Machine-learning estimates, not calculations

formula	theory	remark	work of separation W_sep [J/m2]
Nb5Si3 (101) [I4/mcm]/YPt2 (110) [Fd-3m] junction	estimated r2SCAN+rVV10	-	3.58
Ti3Al (10-10) [P6_3/mmc]/NbB2 (10-11) [P6/mmm] junction	estimated r2SCAN+rVV10	-	4.11
Zr2N2S (0001) [P6_3/mmc]/MoTe2 (0001) [P6_3/mmc] junction	estimated r2SCAN+rVV10	-	0.55
Pm-3m TmAu(111) on Cmcm HfSi2(010)	estimated r2SCAN+rVV10	-	2.82
Cu (110) [Fm-3m]/AgGaTe2 (101) [I-42d] junction	estimated r2SCAN+rVV10	this method failed a lab check: work of separation	1.65
SnO2 (100) [P4_2/mnm]/Ba2PCl (10-14) [R-3m] junction	estimated r2SCAN+rVV10	-	1.24
P63/mmc TiSe(10-10) on P42/ncm AuBr(001)	estimated r2SCAN+rVV10	this method failed a lab check: work of separation	0.22
P4/nmm BaHfN2(001) on Fm-3m Li2Se(110)	estimated r2SCAN+rVV10	-	0.73
V3S (101) [I-42m]/Cu3Sn (100) [Pmmn] junction	estimated r2SCAN+rVV10	-	2.71
Pd(111) on B-ended MoB2(0001) (rhombohedral MoB2 structure)	estimated r2SCAN+rVV10	this method has passed no lab check, and failed one on pairs that react	3.94
P21/m HfSe3(001) on I41/a BaWO4(101)	estimated r2SCAN+rVV10	-	0.27
P-6m2 WC(11-20) on Fm-3m YSb(100)	estimated r2SCAN+rVV10	-	2.12
F-43m GaP(100) on Ibam SiS2(010)	estimated r2SCAN+rVV10	-	0.31
SrCN2 (01-12) [R-3m]/BaMgF4 (010) [Cmc2_1] junction	estimated r2SCAN+rVV10	-	0.98
In2Si2O7 (010) [C2/m]/Ba2ZnN2 (110) [I4/mmm] junction	estimated r2SCAN+rVV10	-	1.98
Pmn21 WTe2(001) on Pm-3m LaSn3(110)	estimated r2SCAN+rVV10	-	0.65
NbPd3 (101) [I4/mmm]/Mo5Ge3 (101) [I4/mcm] junction	estimated r2SCAN+rVV10	-	4.47
Li (110) coating on Sr-terminated SrZrO3 (101) (orthorhombic perovskite structure)	estimated r2SCAN+rVV10	this method failed a lab check: a work of adhesion's change between two substrates	0.9
R-3m PtCoO2(0001) on R-3m Sr3V2O8(01-12)	estimated r2SCAN+rVV10	this method failed a lab check: work of separation	1.68
ZrGe2 (010) [Cmcm]/BN (110) [F-43m] junction	estimated r2SCAN+rVV10	this method failed a lab check: work of separation	1.89
HfN (100) [Fm-3m]/NdRhO3 (100) [Pnma] junction	estimated r2SCAN+rVV10	this method failed a lab check: work of separation	3.54
ThN (111) [Fm-3m]/TiGe2 (001) [Fddd] junction	estimated r2SCAN+rVV10	-	3.04
FeCo (110) [Pm-3m]/La2O2Te (101) [I4/mmm] junction	estimated r2SCAN+rVV10	this method failed a lab check: work of separation	0.97
HfRu (110) [Pm-3m]/TaB (111) [Cmcm] junction	estimated r2SCAN+rVV10	-	4.88